Rough figures, taken from calculations and perturbed at random

{"formula": "monoclinic HfO₂", "sg": "P2₁/c", "case": "Al_{Hf}–La_{Hf} center", "xc": "approximate DFT-HSE06", "remark": "the host may rearrange around Al_Hf–La_Hf(+1); a lower state of Al_Hf–La_Hf(+1) may be missing; the host may rearrange around Al_Hf–La_Hf(0)", "transition level above valence band (+1/0) [eV]": -0.22}